Surrogate-model predictions.

With ML-r²SCAN, we obtain for alpha-LaB3O6 (100) an ionization potential of 6.7 eV. Calculations on the (010) surface of CaBiReO6 (space group Pc) with ML-r²SCAN yield an ionization potential of 6.8 eV. Calculations on Rb2ZnCl4 (10-1) (space group #11) with ML-r²SCAN yield an ionization potential of 6.4 eV. With ML-r²SCAN, we obtain for NaCeTe2 (10-110) (space group #166) an ionization potential of 4.3 eV. With ML-r²SCAN, we obtain for the (001) surface of Rb2MgCl4 (space group I4/mmm) an ionization potential of 6.4 eV. With ML-r²SCAN, we obtain for Li2HfTe3 (20-1) (space group #12) an ionization potential of 4.6 eV. Calculations on Sr(N3)F (001) (space group #11) with ML-r²SCAN yield an ionization potential of 6.2 eV. With ML-r²SCAN, we obtain for BeMoO4 (100) (space group #82) an ionization potential of 8.8 eV. Calculations on Ga2SiO5 (110) (space group #63) with ML-r²SCAN yield an ionization potential of 7.4 eV. Calculations on the (102) surface of AsTeO4Br (space group P4/n) with ML-r2SCAN+rVV10 yield an ionization potential of 7.2 eV. With ML-r²SCAN, we obtain for SiS2 (110) (space group #72) an ionization potential of 6.5 eV. Calculations on Na3Ca2SbO6 (103) (space group #70) with ML-r²SCAN yield an ionization potential of 4.5 eV. Calculations on the (110) surface of Na3TaO4 (space group Pmn21) with ML-r²SCAN yield an ionization potential of 5.2 eV. Calculations on Li2ScV2F15 (10-2) (space group #4) with ML-r²SCAN yield an ionization potential of 9.9 eV. With ML-r²SCAN, we obtain for Cs2HfW2TeO12 (100) (space group #12) an ionization potential of 4.8 eV. With ML-r²SCAN, we obtain for HfSn2O6 (001) (space group #51) an ionization potential of 7.5 eV. Calculations on Zr2Se3S (111) (space group #6) with ML-r2SCAN+rVV10 yield an ionization potential of 5.9 eV. Calculations on CuZn2O3 (011) (space group #44) with ML-r2SCAN+rVV10 yield an ionization potential of 5.5 eV. With ML-r2SCAN+rVV10, we obtain for ZnIn2GeSb4 (110) (space group #31) an ionization potential of 4.7 eV. Calculations on La3Al3Si2SeN8 (001) (space group #4) with ML-GGA-PBEsol yield an ionization potential of 4.5 eV. Calculations on MgCd2Hg2S5 (110) (space group #36) with ML-r2SCAN+rVV10 yield an ionization potential of 6.2 eV. With ML-r2SCAN+U+rVV10, we obtain for W3UO12 (110) (space group #2) an ionization potential of 8.5 eV. Calculations on Na2LuBiTe4 (111) (space group #10) with ML-r2SCAN+rVV10 yield an ionization potential of 5.1 eV. Calculations on the (100) surface of Al2Au2Ti3O10 (space group Cmce) with ML-r²SCAN yield an ionization potential of 5.8 eV.